Output of a DFT surrogate for real and hypothetical materials (not first-principles results):

ML-r²SCAN+rVV10 gives rhombohedral La4BiTe2S (space group R32) a compression modulus of 61 GPa.
ML-r²SCAN+rVV10 predicts that bcc W (110) on top of cubic RuAl (111) (remark: this method failed a lab check) has a separation work of 5.61 J/m2.
ML-HSE06 hybrid DFT predicts that the (010) face of monoclinic SbOF3 (space group P21/c) (from the bulk band edges) has an E_vac − E_VBM of 11.33 eV.
ML-r2SCAN meta-GGA predicts that trigonal CsBi(SeS4)2 (space group P-3) has an effective mass of holes of 2.04 mₑ.
ML-r2SCAN meta-GGA predicts that rhombohedral Bi3InS6 (space group R3) has a direction-averaged phonon thermal conductivity of the isotopically pure crystal at room temperature from the Boltzmann transport equation with r2SCAN of 1.20 W/m·K.
ML-r2SCAN meta-GGA gives tetragonal TaPt6Sn (space group P4/mmm) a Drude plasma energy ħΩ_p of 2.76 eV.
ML-r²SCAN+rVV10 predicts that the (013) face of orthorhombic Ho2SSe2 (space group Fddd) has a surface energy per unit area of 0.67 J/m2.
ML-r²SCAN+rVV10 gives Au3S4 in bilayer form (remark: this method failed a lab check) an interfacial work of separation of 0.366 J/m2.
ML-r2SCAN meta-GGA predicts that cubic Ca2HF3 (space group Pn-3m) has a compression modulus of 77 GPa.
ML-r²SCAN+rVV10 with HSE06 band edges predicts that Ag(001) on NaTaO3(001) (orthorhombic perovskite structure) has an electron injection barrier of 0.21 eV.
ML-r²SCAN+rVV10 with HSE06 band edges gives the hexagonal Zr (0001)/trigonal La2O2S (0001) contact (remark: this method failed a lab check) an electron injection barrier of 0.64 eV.
ML-r²SCAN+rVV10 gives orthorhombic Co2Si (100) on top of cubic TbHg (110) (remark: this method failed a lab check) a separation work of 3.74 J/m2.
ML-HSE06+SOC gives the Si0.1875Ge0.78125Sn0.03125/Si heterojunction, pseudomorphic on Si0.71875Ge0.28125(001) (remark: this method failed a lab check) a valence band lineup (first layer measured from the second layer) of 0.79 eV.
ML-r2SCAN meta-GGA predicts that the (100) face of cubic TiZrC (space group F-43m) has a vacuum work function of 3.54 eV.
ML-r²SCAN+rVV10 predicts that a film of Mo (110) on PbO (001) (remark: this method failed a lab check) has an ideal work of separation (W_sep) of 1.04 J/m2.
ML-r2SCAN meta-GGA gives Ti2AlC/Si (001) an interface energy of -0.02 J/m2.